Machine-learning estimates for possibly hypothetical materials:

LaCoC2 (P41), (210) surface | ML-DFT (r2SCAN) | surface energy γ: 1.36 J m-2
Ag3Bi9Ca (C2/m), (11-1)-oriented surface | ML-DFT (r2SCAN) | surface energy γ: 0.34 J m-2
La6C2N (C2/m), (100)-oriented surface | ML-DFT (r2SCAN) | surface energy γ: 0.52 J m-2
BaAs2O6 (P63/mcm), (10-12)-oriented surface | ML-DFT (r2SCAN) | surface energy γ: 0.71 J m-2
V3GdO9 (P-421m), (001)-oriented surface | ML-DFT (r2SCAN) | surface energy γ: 0.50 J m-2
In5S6 (C2/m), (130)-oriented surface | ML-r²SCAN+rVV10 | surface energy γ: 0.39 J m-2
HgRh2O4 (Fd-3m), (100) surface | ML-DFT (r2SCAN) | surface energy γ: 1.34 J m-2
SnHgCu2S4 (Pm), (10-1)-oriented surface | ML-r²SCAN+D4 | surface energy γ: 0.37 J m-2